Estimated by a model fitted to DFT

compound & space group & case & theory & remark & result \\
\hline
m-HfO2 & - & Be atom occupying a Hf site next to a C interstitial & ML-predicted HSE06 & - & binding energy (positive if they attract) (Fermi level at the host's own trapped hole's level) 1.8 eV \\
HfZrO4 & Pc & interstitial C immediately neighbouring the Ag_Zr substitutional defect, an ordered alloy & ML-estimated HSE06 & shallow levels aren't counted & (-3/-5) level measured from the valence band maximum 4.29 eV \\
wurtzite AlN & - & Br occupying one N site and a vacancy left by a missing N atom side by side & ML-estimated HSE06 & shallow levels aren't counted & location of ε(+2/+1) above the valence band edge 3.55 eV \\
θ-Al2O3 & C2/m & Cl on O's site next to interstitial F & ML-HSE06 & - & binding energy (positive if they attract) (Cl_O(+1) + F_i(+1) → Cl_O–F_i(+2)) 0.17 eV \\
rutile GeO2 & - & Cu_Ge-H_i pair & ML-estimated HSE06 & - & binding energy (positive if they attract) (Cu_Ge(-1) + H_i(+1) → Cu_Ge–H_i(0)) 1.18 eV \\
diamond cubic Si & Fd-3m & As on the Si sublattice adjacent to Pd at a site normally held by Si & ML-estimated HSE06 & shallow levels aren't counted & +1/0 level relative to the VBM 0.55 eV \\
zinc-blende GaAs & F-43m & B on Ga's site next to Ta on Ga's site & surrogate HSE06 & - & binding energy (positive if they attract) (B_Ga(0) + Ta_Ga(+1) → B_Ga–Ta_Ga(+1)) 0.03 eV \\
A-type La2O3 & - & one Re atom in place of a host La atom as a nearest neighbour of substitutional S on the O site & ML-HSE06 & shallow levels aren't counted & transition level for 0/-1 relative to the VBM 4.35 eV \\